Rough figures, taken from calculations and perturbed at random

approximate DFT-HSE06 predicts that Al on Y's site next to N on O's site in cubic Y2O3 (Ia-3) has a (2+/0) transition level below the conduction band of 3.51 eV. approximate DFT-r2SCAN gives Znᵢ diffusion in CdTe (q = +2) an energy barrier for three-dimensional migration of 0.74 eV. approximate DFT-HSE06 gives Si-site P paired with a Ge-site vacancy in zinc blende Si₀.₅Ge₀.₅ (F4̄3m) (ordered alloy) (remark: P_Si–v_Ge(0) can rearrange into a lower defect; P_Si(+1) can rearrange into a lower defect; v_Ge(0) can rearrange into a lower defect) a binding energy (positive if bound) for neutral pair from neutral constituents of 2.22 eV. approximate DFT-HSE06 predicts that S on O's site next to interstitial Cu in alpha-quartz SiO2 (P3221) has a binding energy (positive if bound) for neutral pair from neutral constituents of 0.98 eV. approximate DFT-HSE06 predicts that S on As's site next to interstitial H in CuAu-I ordered InGaAs2 (P-4m2) (an ordered alloy) has a binding energy (positive if bound) for S_As (q = +1) + Hᵢ (q = +1) + 2 e⁻ → (S_As–Hᵢ) (q = 0) of 0.43 eV. approximate DFT-r2SCAN predicts that F migration by the interstitial mechanism in Sc2O3 (Ia-3) (bixbyite, charge -1) has an energy barrier for three-dimensional migration of 2.02 eV. approximate DFT-HSE06 predicts that Cl on C's site next to interstitial F in 4H-SiC (P63mc) has a binding energy (positive if bound) for Cl_C (q = +3) + Fᵢ (q = -1) → (Cl_C–Fᵢ) (q = +2) of 2.24 eV. approximate DFT-HSE06 gives Hf-site Sc paired with Hf-site W in monoclinic HfO₂ a binding energy (positive if bound) for Sc_Hf (q = -1) + W_Hf (q = +2) → (Sc_Hf–W_Hf) (q = +1) of 0.67 eV. approximate DFT-r2SCAN predicts that interstitial vanadium diffusion in hexagonal BN (P6₃/mmc) (hexagonal, q = +2, unpaired electrons: 3) has a migration energy in the (0 0 1) plane of 1.64 eV. approximate DFT-HSE06 gives Sn-site In paired with Sn-site Nb in rutile SnO₂ (P4₂/mnm) a binding energy (positive if bound) for neutral pair from neutral constituents of 3.15 eV. approximate DFT-HSE06 gives a Hf-site vacancy paired with H at an interstitial site in monoclinic ordered Hf₀.₅Zr₀.₅O₂ (Pc) (ordered alloy) (remark: v_Hf–H_i(-5) may not be converged; v_Hf can rearrange into a lower defect) a binding energy (positive if bound) for V_Hf (q = -4) + Hᵢ (q = -1) → (V_Hf–Hᵢ) (q = -5) of -0.04 eV. approximate DFT-HSE06 gives P-site S paired with H at an interstitial site in InP a binding energy (positive if bound) for S_P (q = +1) + Hᵢ (q = +1) → (S_P–Hᵢ) (q = +2) of -0.17 eV. approximate DFT-HSE06 predicts that C on O's site next to Si on Ga's site in β-Ga2O3 (C2/m) has a binding energy (positive if bound) for C_O (q = -2) + Si_Ga (q = +1) → (C_O–Si_Ga) (q = -1) of 1.11 eV. approximate DFT-HSE06 gives N-site C paired with Ga-site In in GaN a (3+/0) transition level above the valence band of -0.11 eV. approximate DFT-HSE06 predicts that As-site S paired with As-site Si in GaAs has a binding energy (positive if bound) for neutral pair from neutral constituents of 2.49 eV. approximate DFT-r2SCAN predicts that Geᵢ diffusion in MgO (q = 0) has a migration energy in the (1 1 1) plane of 0.73 eV. approximate DFT-HSE06 gives O-site C paired with O-site F in c-In₂O₃ a binding energy (positive if bound) for neutral pair from neutral constituents of -0.38 eV. approximate DFT-HSE06 predicts that N-site O paired with Al-site Ti in AlN has a binding energy (positive if bound) for O_N (q = +1) + Ti_Al (q = 0) → (O_N–Ti_Al) (q = +1) of 0.22 eV. approximate DFT-HSE06 predicts that F on O's site in θ-Al2O3 (C2/m) has a (+/-) transition level above the valence band of 5.83 eV. approximate DFT-r2SCAN predicts that Geᵢ diffusion in cubic ZnS (F4̄3m) (zinc-blende, q = 0) has an energy barrier for three-dimensional migration of 0.96 eV. approximate DFT-HSE06 gives Si-site B paired with Si-site C in beta-Si₃N₄ (P6₃/m) a binding energy (positive if bound) for B_Si (q = -1) + C_Si (q = -1) → (B_Si–C_Si) (q = -2) of 0.07 eV. approximate DFT-HSE06 gives a nitrogen–silicon divacancy in orthorhombic Si₂N₂O (Cmc2₁) (remark: v_N–v_Si can rearrange into a lower defect; v_N can rearrange into a lower defect; a lower state of v_Si(+1) may be missing; v_Si can rearrange into a lower defect) a binding energy (positive if bound) for V_N (q = +1) + V_Si (q = +1) → (V_N–V_Si) (q = +2) of 2.1 eV. approximate DFT-HSE06 predicts that a Zn-site vacancy in ZnSe has a (0/-) acceptor level below the conduction band of 1.2 eV. approximate DFT-r2SCAN gives H migration by the interstitial mechanism in TiO2 (P42/mnm) (rutile, charge +1) (remark: The test that the top is a first-order saddle didn't settle) a migration energy barrier along the [0 0 1] direction of 0.88 eV. approximate DFT-HSE06 gives Zr-site Nb paired with interstitial O in monoclinic ZrO₂ (P2₁/c) (remark: Nb_Zr–O_i(-3) is lower with its parts further apart; the host may rearrange around Nb_Zr–O_i(-3)) a binding energy (positive if bound) for Nb_Zr (q = -1) + Oᵢ (q = -2) → (Nb_Zr–Oᵢ) (q = -3) of -0.59 eV. approximate DFT-r2SCAN gives Gaᵢ diffusion in cubic BAs (F4̄3m) (zinc-blende, q = +1) (remark: r2SCAN's barrier changed by -0.38 eV from the smaller supercell to the larger, so it may not be converged in the cell's size; In r2SCAN a form with the displaced host atom further from the guest, or the host further rearranged, lies up to 0.8 eV below the lowest compact form; The lowest form's or the saddle's largest moves, in the smaller cell and then in HSE06, add up to over 0.8 Å, so HSE06's value is less sure) an energy barrier for three-dimensional migration of 1.52 eV. approximate DFT-HSE06 gives Bi on Ge's site next to C on Ge's site in diamond-cubic Ge (Fd-3m) a binding energy (positive if bound) for Bi_Ge (q = +1) + C_Ge (q = 0) + 2 e⁻ → (Bi_Ge–C_Ge) (q = -1) of 0.7 eV. approximate DFT-r2SCAN predicts that vacancy-assisted diffusion of substitutional Cl on O sites in tetragonal ZrSiO₄ (I4₁/amd) (zircon-type, q = +3) has an energy barrier for three-dimensional migration of 3.29 eV. approximate DFT-HSE06 predicts that Re on W's site next to a vacancy of W in 2H-WS2 (P63/mmc) (remark: the donor level of Re_W is probably too deep) has a binding energy (positive if bound) for p-type limit, EF = Ev of 0.64 eV. approximate DFT-HSE06 predicts that O-site F paired with an O-site vacancy in tetragonal HfSiO₄ (I4₁/amd) has a binding energy (positive if bound) for EF = Ev + Eg/2 of 0.62 eV. approximate DFT-r2SCAN predicts that Auᵢ diffusion in tetragonal TiSrO₃ (I4/mcm) (tetragonal, q = +3) (remark: r2SCAN's barrier changed by -0.31 eV from the smaller supercell to the larger, so it may not be converged in the cell's size) has an energy barrier for three-dimensional migration of 3.08 eV. approximate DFT-HSE06 predicts that a substitutional Mg dopant paired with interstitial C in cubic diamond (C) (remark: Mg_C–C_i(+1) has rearranged away from the named sites) has a binding energy (positive if bound) for Mg_C (q = +1) + Cᵢ (q = 0) → (Mg_C–Cᵢ) (q = +1) of 6.76 eV.